Machine-learning estimates, not calculations

| Crystal | Space group | Case | Theory | Remark | Result |
|---|---|---|---|---|---|
| α-Al2O3 | - | complex of a vacancy left by a missing O atom and As substituting for O at nearest-neighbour separation | ML-estimated HSE06 | shallow levels aren't counted | +1/0 charge-state transition energy above the VBM 4.3 eV |
| 3C-SiC | F-43m | aluminum at a carbon site paired with yttrium at a silicon site | ML-estimated HSE06 | shallow levels aren't counted | +3/+2 charge-state transition energy above the VBM 0.17 eV |
| alpha-quartz SiO2 | P3221 | vacancy of Si next to interstitial vanadium (V, which isn't a vacancy) | ML-estimated HSE06 | shallow levels aren't counted | (+2/+1) double donor level above the valence band 0.58 eV |
| C | Fd-3m | Ge_C-Cl_i complex | ML-predicted HSE06 | shallow levels aren't counted | thermodynamic charge transition level (+1/0) from the valence band 2.88 eV |
| rutile GeO2 | - | Co_i interstitial beside Sr at a Ge site | surrogate HSE06 | shallow levels aren't counted | (0/-1) level measured from the valence band maximum 3.23 eV |
| zinc-blende GaAs | F-43m | complex of the Lu-on-Ga substitution and the As monovacancy at nearest-neighbour separation | ML-HSE06 | shallow levels aren't counted | position of the +1/-1 level above the VBM 0.73 eV |
| monoclinic ZrO2 | P21/c | Ti on Zr's site next to interstitial N | ML-estimated HSE06 | shallow levels aren't counted | +2/+1 level relative to the VBM 1.97 eV |
| zinc-blende ZnSe | - | complex of the Si-on-Se substitution and a single Fe interstitial at nearest-neighbour separation | ML-HSE06 | shallow levels aren't counted | 0/-1 charge-state transition energy above the VBM 1.62 eV |
| bulk hexagonal BN | - | N on B's site next to a vacancy of N | ML-HSE06 | shallow levels aren't counted | location of ε(-1/-2) above the valence band edge 5.25 eV |
| wurtzite ZnO | - | Li interstitial next to the Be interstitial | estimated HSE06 | shallow levels aren't counted | ε(+3/+1) referenced to the valence band edge 2.35 eV |
| baddeleyite-type HfO2 | - | P_O-Sr_Hf pair | surrogate HSE06 | shallow levels aren't counted | E(+1/-1) − E_VBM 2.89 eV |
| wurtzite GaN | P63mc | nearest-neighbour configuration of K at a site normally held by Ga and one Re atom in place of a host Ga atom | surrogate HSE06 | shallow levels aren't counted | transition level above valence band (0/-1) 2.43 eV |